These calculated values have been blurred a little, so none is exact

| formula | symmetry | case | method | binding energy, neutral complex from neutral partners [eV] |
|---|---|---|---|---|
| monoclinic HfO2 | P21/c | Al on Hf's site next to a vacancy of O | approximate HSE06 | 3.67 |